Estimated by a model fitted to DFT

Formula; Space group; System; Theory; Result
MgO; -; Sc_Mg–Y_Mg; ML-HSE06; binding energy for (Sc_Mg-Y_Mg)^1- formed from Sc_Mg^0 + Y_Mg^0 + e⁻ (positive if bound) 0.72 eV
zinc-blende SiGe; F-43m; Ga on Si's site next to interstitial Be, an ordered alloy; ML-estimated HSE06; binding energy for neutral pair from neutral constituents (positive if bound) 0.67 eV
ceria (CeO2); Fm-3m; Cu on Ce's site next to N on O's site; surrogate HSE06; binding energy for (Cu_Ce-N_O)^4- formed from Cu_Ce^3- + N_O^1- (positive if bound) -0.02 eV
A-La2O3; -; Zr_La–Li_i; ML-estimated HSE06; binding energy for (Zr_La-Li_i)^2- formed from Zr_La^1- + Li_i^1- (positive if bound) 0.28 eV
alpha-Al2O3; R-3c; interstitial Cu next to interstitial K; estimated HSE06; binding energy for Fermi level in the middle of the gap (positive if bound) -0.13 eV
CuAu-type InGaAs2; -; Sn_In–Ga_i, modeled as an ordered alloy; estimated HSE06; binding energy for (Sn_In-Ga_i)^2+ formed from Sn_In^1+ + Ga_i^1+ (positive if bound) -0.15 eV
4H-SiC; -; W_C–Fe_i; ML-estimated HSE06; binding energy for neutral pair from neutral constituents (positive if bound) 0.75 eV
monoclinic HfO2; -; Li_Hf–Mg_Hf; ML-predicted HSE06; binding energy for (Li_Hf-Mg_Hf)^5- formed from Li_Hf^3- + Mg_Hf^2- (positive if bound) -1.08 eV